Machine-learning estimates, not calculations

ML-predicted r²SCAN+rVV10 gives a Cu(001)/NbSi2(0001) stack (remark: this method has passed no lab check, and failed one on pairs that react) an interface separation energy of 3.6 J m-2.
ML-predicted r²SCAN+rVV10 gives a film of Si3N4(10-10) [P31c] on BiGaO3(001) [Pcca] a work of separation per unit area of 2.6 J m-2.
ML-predicted r²SCAN+rVV10 gives a film of Sb(01-15) [R-3m] on Ti(0001) [P63/mmc] a work of separation per unit area of 2.6 J m-2.
ML-predicted r²SCAN+rVV10 gives a film of V2AlC(0001) [P63/mmc] on AgYTe2(001) [P-421m] (remark: this method failed a lab check: work of separation) a work of separation per unit area of 2 J m-2.
ML-predicted r²SCAN+rVV10 gives a film of Re(0001) [P63/mmc] on SrMg2As2(0001) [P-3m1] (remark: this method failed a lab check: work of separation) a work of separation per unit area of 2 J m-2.
ML-predicted r²SCAN+rVV10 predicts that I41/amd YSi2(001) on I4/mmm Hf3Te2(001) has a work of separation per unit area of 0.5 J m-2.
ML-predicted r²SCAN+rVV10 predicts that a film of Ra(110) [Im-3m] on InGaAs2(100) [P-4m2] [zincblende (110)] (remark: this method failed a lab check: work of separation) has a work of separation per unit area of 1.2 J m-2.
ML-predicted r²SCAN+rVV10 predicts that a film of TiS2(0001) [P-3m1] on B6As(0001) [R-3m] has a work of separation per unit area of 2.2 J m-2.
ML-predicted r²SCAN+rVV10 gives Ag(001) on ZrO2(111) (baddeleyite structure) (remark: this method failed a lab check: a work of adhesion's change between two substrates) an interface separation energy of 0.7 J m-2.
ML-predicted r²SCAN+rVV10 predicts that a film of Sc2O2S(0001) [P63/mmc] on Ba3P4(100) [Fdd2] has a work of separation per unit area of 0.8 J m-2.
ML-predicted r²SCAN+rVV10 predicts that a film of BiNbO4(110) [Pnna] on ZnO(10-10) [P63mc] has a work of separation per unit area of 0.9 J m-2.
ML-predicted r²SCAN+rVV10 gives a film of NbN(100) [Fm-3m] on CdZnTe2(100) [P-4m2] [zincblende (110)] (remark: this method failed a lab check: work of separation) a work of separation per unit area of 0.7 J m-2.
ML-predicted r²SCAN+rVV10 predicts that Fm-3m Ca(111) on P-3m1 SrMg2As2(0001) (remark: this method failed a lab check: work of separation) has a work of separation per unit area of 0.8 J m-2.
ML-predicted r²SCAN+rVV10 predicts that Fm-3m Al(100) on I4/mmm ZrAl3(001) has a work of separation per unit area of 2.9 J m-2.
ML-predicted r²SCAN+rVV10 gives a film of Co(0001) [P63/mmc] on NiSb2(010) [Pnnm] a work of separation per unit area of 2 J m-2.
ML-predicted r²SCAN+rVV10 predicts that a film of Sn(100) [I41/amd] on KLaS2(10-14) [R-3m] (remark: this method failed a lab check: work of separation) has a work of separation per unit area of 0.5 J m-2.
ML-predicted r²SCAN+rVV10 predicts that a Ce(111)/AlN(11−20) stack (remark: this method failed its lab check) has an interface separation energy of 2.3 J m-2.
ML-predicted r²SCAN+rVV10 predicts that a film of Si3Ge(210) [P-4m2] [diamond structure (310)] on BaI2(001) [Pnma] has a work of separation per unit area of 0.7 J m-2.
ML-predicted r²SCAN+rVV10 predicts that Im-3m Mo(111) on P63/mcm Hf5Si3(0001) has a work of separation per unit area of 5.3 J m-2.
ML-predicted r²SCAN+rVV10 gives a film of SnF4(001) [I4/mmm] on KH(100) [Fm-3m] a work of separation per unit area of 0.5 J m-2.
ML-predicted r²SCAN+rVV10 predicts that Hf(0001) on LaAlO3(10−14) (rhombohedral perovskite structure) (remark: this method failed a lab check: a work of adhesion's change between two substrates) has an interface separation energy of 2.4 J m-2.
ML-predicted r²SCAN+rVV10 gives I4/mmm NbGa3(001) on Fm-3m CaO(100) (remark: this method failed a lab check: work of separation) a work of separation per unit area of 0.6 J m-2.
ML-predicted r²SCAN+rVV10 gives R-3m CuCrO2(1-102) on I41/amd ZrSiO4(110) a work of separation per unit area of 1.1 J m-2.
ML-predicted r²SCAN+rVV10 predicts that a film of ThSe(100) [Fm-3m] on Pt(100) [Fm-3m] has a work of separation per unit area of 4 J m-2.